# A fitted model's guesses for known or invented materials (not first-principles results)

Within ML-r2SCAN, amorphous silicon tantalum titanium oxide (Si<sub>0.81</sub>Ta<sub>0.15</sub>Ti<sub>0.04</sub>O<sub>2.075</sub>) (remark: a learned potential made the glass) is found to have an energy of formation per atom of -2.94 eV atom⁻¹.
triclinic Be<sub>3</sub>SiAs<sub>2</sub>Te<sub>2</sub> (P-1, no. 2) was studied in ML-r2SCAN+rVV10, where its formation energy per atom equals -0.31 eV atom⁻¹.
Within ML-PBEsol, the (0001) surface of Sc3Ta2Ir3O (P63/mcm) is found to have a WF of 3.69 eV.
Within ML-r2SCAN, monoclinic IrLaSrH<sub>6</sub>Te (P2/m, no. 10) is found to have an incompressibility of 51.5 GPa.
Within ML-r2SCAN+rVV10, a-Te-Hf-Sb (11 at.% Hf and 9 at.% Sb, balance Te) (remark: a learned potential made the glass) is found to have a Young's modulus E of 21.9 GPa.
Within ML-r2SCAN+rVV10, tetragonal silver zinc aluminum telluride AgZnAlTe<sub>3</sub> (I-42d, no. 122) is found to have an electron band mass of 0.141 m_e.
Within ML-r2SCAN+rVV10 with HSE06 band edges, a W(110) coating on LaInO<sub>3</sub>(001) is found to have an n-SBH of 0.89 eV.
Within ML-r2SCAN+rVV10 with HSE06 band edges, an IrO<sub>2</sub>(110) contact to 1L BiOBr (remark: this method failed a lab check) is found to have an n-SBH of 0.07 eV.
Within ML-r2SCAN, orthorhombic NaMoO<sub>8</sub>P<sub>2</sub> (P2<sub>1</sub>2<sub>1</sub>2<sub>1</sub>, no. 19) is found to have a modulus of rigidity of 29.7 GPa.
Au(001) on VSi2(11−21) (C40 structure) was studied in ML-r2SCAN+rVV10 (remark: this method failed a lab check), where its interface separation energy equals 2.61 J m⁻².
Within ML-r2SCAN, a (001)-oriented tetragonal intermetallic Mn<sub>8</sub>Cd surface (I4/mmm, no. 139) is found to have a WF of 3.71 eV.
monoclinic Ge<sub>14</sub>H<sub>8</sub>Br<sub>2</sub> (P2<sub>1</sub>, no. 4) was studied in ML-r2SCAN+rVV10, where its electron band mass equals 0.42 m_e.